{"compound": "Hf₂SeN₂", "space_group": "I4/mmm, tetragonal", "system": "Te(N) defect", "method": "ML-r2SCAN with HSE06 band edges", "remark": "further charges may be stable", "(+/0) defect level above the top of the valence band [eV]": 2.0}
{"compound": "monoclinic zinc tungstate", "system": "Sm(Zn) defect", "method": "ML-HSE", "remark": "further charges may be stable; 4f levels left out", "(+/0) defect level above the top of the valence band [eV]": 4.1}
{"compound": "BaMgBiF", "space_group": "P4/nmm", "system": "Ni on Mg's site", "method": "ML-HSE", "remark": "further charges may be stable", "(+/0) defect level above the top of the valence band [eV]": 0.0}
{"compound": "Rb₃Al₂N₃", "space_group": "P2₁/m, monoclinic", "system": "Rbᵢ defect", "method": "ML-HSE", "remark": "further charges may be stable", "(+/0) defect level above the top of the valence band [eV]": 2.7}
{"compound": "AgZn₂InTe₄", "space_group": "I4̄2m, tetragonal", "system": "Zn(Ag) defect", "method": "ML-r2SCAN+rVV10 with HSE06 band edges", "remark": "further charges may be stable", "(+/0) defect level above the top of the valence band [eV]": 1.5}
{"compound": "ordered Mg₀.₈Cd₀.₂S", "space_group": "I4̄m2, tetragonal", "system": "Cd(Mg) defect", "method": "ML-r2SCAN with HSE06 band edges", "remark": "further charges may be stable", "(+/0) defect level above the top of the valence band [eV]": 0.2}
{"compound": "CaMg₃SiN₄", "space_group": "I4₁/a, tetragonal", "system": "Si(Mg) defect", "method": "ML-HSE", "remark": "further charges may be stable", "(+/0) defect level above the top of the valence band [eV]": 3.5}
{"compound": "AgCuAl₂S₄", "space_group": "Pnma, orthorhombic", "system": "Cuᵢ defect", "method": "ML-DD-RSH-CAM", "remark": "further charges may be stable", "(+/0) defect level above the top of the valence band [eV]": 3.2}
{"compound": "SbP₅O₁₅", "space_group": "P2₁/m, monoclinic", "system": "V(O) defect", "method": "ML-HSE", "remark": "further charges may be stable", "(+/0) defect level above the top of the valence band [eV]": 1.7}
{"compound": "Th₃SbAs₃", "space_group": "P2₁3, cubic", "system": "V(As) defect", "method": "ML-r2SCAN with HSE06 band edges", "remark": "further charges may be stable", "(+/0) defect level above the top of the valence band [eV]": 0.5}
{"compound": "Sr4(CN2)N2", "space_group": "Pnma", "system": "Al on Sr's site", "method": "ML-HSE", "remark": "further charges may be stable", "(+/0) defect level above the top of the valence band [eV]": 2.0}
{"compound": "GST124", "space_group": "R3m, rhombohedral", "system": "Ni(Ge) defect", "method": "ML-r2SCAN+rVV10 with HSE06 band edges", "remark": "further charges may be stable", "(+/0) defect level above the top of the valence band [eV]": 0.0}